Approximate values: calculated results with some random noise added.

In approximate r2SCAN meta-GGA, the trap level E_t − E_v (-/3-) associated with the Al–Mg complex (Al(Zr)–Mg(Hf)) in HfZrO₄ (Pc, an ordered alloy) (remark: the host may rearrange around Al_Zr–Mg_Hf(-1); Al_Zr–Mg_Hf can rearrange into a lower defect) is about 0.23 eV.
Approximate HSE06 hybrid DFT | Al- or Ga-site Fe at the Al₀.₂₅Ga₀.₇₅N-on-GaN(0001) interface (2.85×10¹⁴ per cm²) | energy on the Ga site in the first atomic layer of GaN relative to the main interface site | about 0.0 eV
Next is the junction between InP and In₀.₂₅Al₀.₆₈₇₅Ga₀.₀₆₂₅As, coherently strained to (001)-oriented InP, where approximate HSE06 with spin–orbit coupling puts the CBM of the second layer relative to the first layer at about 0.28 eV.
We consider P incorporated on the Si sublattice in α-quartz SiO₂ (P3₂21), for which the approximate r2SCAN meta-GGA metastable trap level E_t − E_v (+/0) is 5.8 eV.
The approximate r2SCAN meta-GGA number for the upper-bound migration barrier for 3D percolation of interstitial B (Bᵢ) diffusion in zircon-type HfSiO₄ (I4₁/amd, -1 charge state) is about 1.76 eV.
For Al substituting for Ge in plane 1 at the interface of amorphous Ti₀.₅₀(Si,Ge)0.50 on Si₀.₅Ge₀.₅ (site 2, with 3 Ti, 2 Ge and 1 Si neighbors, sample 10), the approximate r²SCAN (VASP, relaxed) segregation energy relative to the bulk is -0.35 eV.
For the energy of segregation from the germanium interior to the interface of a substitutional In impurity (Ge or Si site) at the Ge-on-Si(001) interface (1.69×10¹⁴ per cm²), approximate r2SCAN meta-GGA yields 0.13 eV.
At the approximate r²SCAN+rVV10 with HSE06 band edges level, the VBM of the bottom layer relative to the top layer for MoSeTe on PtSe2 (remark: this method failed a lab check: barrier for holes) is about -0.4 eV.
Approximate HSE06 hybrid DFT | the Ga–Ga complex (Ga(Cd)–Ga(Cd)) in CdTe | pairing energy (positive if bound) for (Ga(Cd)-Ga(Cd)) (q = 0) from Ga(Cd) (q = +1) + Ga(Cd) (q = +1) + 2 e⁻ | 0.1 eV
Our approximate r2SCAN meta-GGA estimate of the lowest calculated energy vs. the NN pair (charge +1, separation 3.87 Å) for the Y–vacancy complex (Y(Ti)–V(O)) in anatase TiO₂ (I4₁/amd) (remark: Y_Ti–v_O(+1) is lower with its parts further apart) is about 0.57 eV.
With approximate HSE06 hybrid DFT, the pairing energy (positive if bound) for neutral defects for the In–Zr complex (In(Hf)–Zr(Hf)) in monoclinic HfO₂ (P2₁/c) is 0.03 eV.
Evaluating the energy of segregation from the silicon interior to the interface for the Si/Si₀.₇₅Ge₀.₂₅(001) heterostructure with Bi replacing an interfacial Ge or Si atom (1.66×10¹⁴ per cm²) (remark: the alloy is an ordered stand-in) with approximate r2SCAN meta-GGA gives -0.05 eV.
Note that the approximate HSE06 hybrid DFT pairing energy (positive if bound) for (Ge(Si)-V(N)) (q = +3) from Ge(Si) (q = 0) + V(N) (q = +3) for the Ge–vacancy complex (Ge(Si)–V(N)) in β-Si₃N₄ is about 0.13 eV.
Next is W on Hf's site next to interstitial H in monoclinic HfO2 (P21/c) (remark: some electrons of W_Hf–H_i(-2) may be the host's own; some electrons of W_Hf–H_i(-3) may be the host's own), where approximate HSE06 hybrid DFT puts the trap depth E_c − E_t (2-/3-) at about 0.85 eV.
In this work, the 3D migration energy barrier E_m for interstitial H (Hᵢ) diffusion in fluorite-type CaF₂ (Fm3̄m, +1 charge state) at the approximate HSE06 hybrid DFT level is about 0.85 eV.
For Se for Si in plane 1 (site 5, with 4 Ti and 2 Si as neighbours) at a contact of amorphous Ti0.50(Si,Ge)0.50 on Si0.5Ge0.5, wide sample 4, the change in electron Schottky barrier height at the approximate r²SCAN (VASP, relaxed) level of theory is about -0.06 eV.
